| Formula | Space group | Case | Method | Remark | Result |
|---|---|---|---|---|---|
| AgMg<sub>2</sub>InS<sub>4</sub> | I-42m | Sm-on-Ag substitution | ML-r2SCAN+rVV10 with HSE06 band edges | further charges may be stable; 4f levels left out | transition level above valence band (+1/0) 2.46 eV |
| silicon tantalum yttrium oxynitride glass (Si0.54Ta0.34Y0.12O1.587N0.348) | - | - | ML-r²SCAN | a learned potential made the glass | estimated gap with tail states 2.97 eV |
| CdCu2Ge3S8 | No. 3 | - | ML-r²SCAN | - | estimated band gap 1.14 eV |
| PdCoO2/InAs(001) contact | - | - | ML-r²SCAN | - | interface energy -1.60 J/m² |
| BBeBiO6Si | No. 29 | - | ML-HSE06 | - | estimated band gap 4.94 eV |
| Th4C3 | R-3m | - | ML-r²SCAN | - | mean linear thermal expansion at 300 K 7.3 ppm/K |
| As3Ca9NiRh4Sr2 | No. 8 | - | ML-r²SCAN | - | energy of formation -0.66 eV per atom |
| Ca3Co8GaGe7KSn | No. 107 | - | ML-r2SCAN+rVV10 | - | energy of formation -0.30 eV per atom |
| tin(IV) iodate | No. 2 | Sn-site Al (Al(Sn)) | ML-r2SCAN+rVV10 with HSE06 band edges | further charges may be stable | transition level above valence band (0/-1) 0.87 eV |
| Ca2OZr4 | No. 123 | (103)-oriented surface | ML-r²SCAN | - | work function 3.06 eV |
| Cu16PdTe16 | R3m | - | ML-HSE06 | - | estimated band gap 0.00 eV |
| As3FeO24P6 | No. 146 | - | ML-r2SCAN+U | - | mean electron mass 16.6 electron masses |
| La0.63Ti0.3Ba0.07O1.62 glass | - | - | ML-r2SCAN+rVV10 | a learned potential made the glass | Young's modulus 81 GPa |
| CsRh5S8 | No. 12 | neutral Cs vacancy (V(Cs)), cesium-rich environment | ML-r2SCAN+rVV10 | - | defect formation energy 2.98 eV |
| Be2Lu2O6Sr | No. 15 | - | ML-r²SCAN | without LO-TO splitting | top optical phonon 907 cm⁻¹ |
| Au4Ca2NbSi3 | No. 176 | - | ML-r²SCAN | - | energy of formation -0.51 eV per atom |
| InxAl1−xN (x = 0.1875)/AlxGa1−xN (x = 0.25) heterostructure on AlN(0001) | - | - | ML-HSE06 + spin-orbit coupling | this method failed a lab check | hole barrier from the first layer into the second -0.10 eV |
| Cu2GePb2Sc4Te3 | No. 166 | - | ML-HSE06 | - | estimated band gap 0.00 eV |
| C3GaLi2 | No. 164 | (01-13)-oriented surface | ML-r²SCAN | - | surface energy 0.48 J/m² |
| 2L-HfNbBr4 | - | - | ML-r2SCAN+rVV10 | this method failed a lab check | work of separation 0.239 J/m² |
| Mo2N/3C-SiC(001) contact | - | - | ML-r²SCAN | - | interface energy 1.08 J/m² |
| Ca2EuIrO10Y3 | No. 7 | (010)-oriented surface | ML-r²SCAN | - | work function 4.25 eV |
| platinum tetrafluoride | No. 43 | Pt-site vanadium | ML-HSE06 | further charges may be stable | transition level above valence band (0/-1) 2.74 eV |
| rubidium cadmium chloride | No. 62 | Cl-site S (S(Cl)), at the defect's most favorable μ limit | ML-r2SCAN+rVV10 with HSE06 band edges | further charges may be stable | formation energy with Fermi level in mid gap 0.91 eV |
| Fe(110) on top of CaF2(111) | - | - | ML-r2SCAN+rVV10 | this method failed a lab check | work of separation 0.55 J/m² |
| film of crystalline Tl3PtN4 on amorphous ZrO2 | - | - | ML-r²SCAN | a learned potential made the glass; this method failed a lab check | effective work function 4.16 eV |
| TaTiIr14 | I4mm | (103) surface | ML-r²SCAN | - | work function 4.94 eV |
| Rb2S4Te | No. 12 | (40-3)-oriented surface | an ML model of the study of adsorption in HSE06 (starting from r2SCAN's structures) | - | adsorption energy of H by HSE06 0.46 eV |
| PbSc2ZrO6 | C2/m | - | ML-r²SCAN | - | bulk modulus 136 GPa |
| Cu8GaMgPd2 | No. 9 | - | ML-r²SCAN | - | estimated band gap 0.00 eV |
| film of Ga3Co on amorphous ZrO2 | - | - | ML-r²SCAN | a learned potential made the glass | unrelaxed work of separation 0.77 J/m² |
| InAlNbSe5 | Pc | - | ML-r2SCAN+rVV10 | - | energy of formation -0.83 eV per atom |